Calculated results with some random noise added

According to approximate HSE06, the Zr-Cu pair (Zr_Hf–Cu_i) in monoclinic HfO2 (space group P2_1/c) has a complex binding energy (Zr_Hf⁰ + Cu_i⁺³ ⇌ (Zr_Hf–Cu_i)⁺³, positive means attraction) of -0.23 eV.
At the approximate HSE06 level, the P-Si pair (PN–SiGa) in wurtzite GaN shows a complex binding energy (neutral defects, positive means attraction) of -0.38 eV.